Estimated by a model fitted to DFT

We ran surrogate HSE06 on Be interstitial, q = +2 in bixbyite Sc2O3 and found that its migration enthalpy is 1.84 eV.